Estimated by a model fitted to DFT

Q: What does ML-HSE06 give for Mg on W's site next to Mo on W's site in 2H-WSe2 in P63/mmc?
A: The binding energy (positive if they attract) (Mg_W(-2) + Mo_W(0) → Mg_W–Mo_W(-2)) is -0.11 eV.

Task: estimate the estimated r2SCAN result for diffusion of the S(Te)-V(Te) complex in zinc-blende ZnTe (q = +2).
Answer: migration barrier 1.43 eV

Task: estimate the ML-estimated HSE06 result for Sr on Si's site next to a vacancy of Si in β-Si3N4 in P63/m.
Answer: binding energy (positive if they attract) (Sr_Si(-2) + v_Si(-4) → Sr_Si–v_Si(-6)) -1.65 eV

Q: What does estimated HSE06 give for manganese replacing yttrium adjacent to interstitial chlorine in cubic yttrium sesquioxide in Ia-3?
A: The binding energy (positive if they attract) (Mn_Y(+1) + Cl_i(+1) → Mn_Y–Cl_i(+2)) is 0.47 eV.

Q: What does estimated r2SCAN give for P(i) migration in 3C-carborundum (q = -1)?
A: The migration barrier is 1.57 eV.

Task: estimate the estimated r2SCAN result for diffusion of the W(Al)-V(Al) complex in zinc-blende aluminium arsenide (q = 0).
Answer: migration barrier 2.18 eV

Q: What does ML-HSE06 give for Mn on La's site next to interstitial H in hexagonal La2O3 in P-3m1?
A: The binding energy (positive if they attract) (Fermi level at the conduction band's bottom) is -0.13 eV.

Task: estimate the surrogate HSE06 result for magnesium replacing aluminum adjacent to magnesium replacing aluminum in theta-aluminum(III) oxide in C2/m.
Answer: binding energy (positive if they attract) (Mg_Al(0) + Mg_Al(+1) → Mg_Al–Mg_Al(+1)) 0.46 eV

Q: What does ML-HSE06 give for tin replacing hafnium adjacent to interstitial potassium in monoclinic hafnium(IV) oxide in P21/c (remark: shallow levels aren't counted)?
A: The transition level above valence band (+1/-1) is 4.25 eV.

Task: estimate the ML-HSE06 result for carbon replacing nitrogen adjacent to interstitial chlorine in wurtzite gallium mononitride in P63mc.
Answer: binding energy (positive if they attract) (C_N(+1) + Cl_i(+1) → C_N–Cl_i(+2)) 1.06 eV

Q: What does ML-HSE06 give for interstitial Cu next to interstitial Ni in beta-Ga2O3 in C2/m?
A: The binding energy (positive if they attract) (Cu_i(+1) + Ni_i(+2) → Cu_i–Ni_i(+3)) is -0.46 eV.

Q: What does surrogate HSE06 give for arsenic replacing tin adjacent to interstitial fluorine in rutile tin(IV) oxide?
A: The binding energy (positive if they attract) (Fermi level at the conduction band's bottom) is 0.53 eV.

Task: estimate the ML-predicted r2SCAN result for diffusion of the N(O)-V(O) complex in rhombohedral lithium metatantalate (q = -1).
Answer: migration barrier 3.24 eV

Q: What does ML-predicted HSE06 give for Ga on Ca's site next to Ta on Ca's site in CaF2 in Fm-3m (remark: shallow levels aren't counted)?
A: The transition level above valence band (0/-1) is 8.14 eV.

Q: What does ML-predicted HSE06 give for boron replacing zirconium adjacent to magnesium replacing zirconium in baddeleyite (zirconium(IV) oxide) (remark: shallow levels aren't counted)?
A: The transition level below conduction band (-1/-3) is 3.3 eV.

Q: What does ML-estimated HSE06 give for phosphorus replacing gallium adjacent to interstitial lithium in zinc-blende gallium monoarsenide?
A: The binding energy (positive if they attract) (between neutral defects) is 0.39 eV.

Task: estimate the ML-estimated HSE06 result for lithium replacing tungsten adjacent to niobium replacing tungsten in 2H-tungsten(IV) sulfide in P63/mmc.
Answer: binding energy (positive if they attract) (Li_W(-1) + Nb_W(-1) → Li_W–Nb_W(-2)) -0.22 eV

Task: estimate the ML-HSE06 result for rhenium replacing hafnium adjacent to a missing hafnium atom in hafnium zirconate in Pc (alloy in an ordered configuration).
Answer: binding energy (positive if they attract) (Re_Hf(+3) + v_Hf(-4) → Re_Hf–v_Hf(-1)) 2.56 eV

Q: What does estimated HSE06 give for Co migration by the interstitial mechanism in SnO in P4/nmm (tetragonal, charge +1)?
A: The migration barrier is 0.73 eV.

Q: What does ML-predicted HSE06 give for Ca on Mg's site next to F on O's site in MgO in Fm-3m (remark: shallow levels aren't counted)?
A: The transition level above valence band (+1/-1) is 6.47 eV.

Task: estimate the ML-estimated HSE06 result for interstitial hydrogen adjacent to interstitial lithium in tetragonal strontium titanium trioxide in I4/mcm.
Answer: binding energy (positive if they attract) (between neutral defects) -0.04 eV

Q: What does surrogate HSE06 give for interstitial C next to interstitial Fe in ceria (CeO2) in Fm-3m (remark: shallow levels aren't counted)?
A: The transition level above valence band (-1/-2) is 3.29 eV.

Q: What does ML-estimated HSE06 give for Ca on In's site next to interstitial Li in zinc-blende InP in F-43m?
A: The binding energy (positive if they attract) (Ca_In(-1) + Li_i(+1) → Ca_In–Li_i(0)) is 0.42 eV.

Task: estimate the ML-HSE06 result for rhenium replacing gallium adjacent to titanium replacing gallium in zinc-blende gallium monophosphide in F-43m (remark: shallow levels aren't counted).
Answer: transition level above valence band (+2/+1) 0.57 eV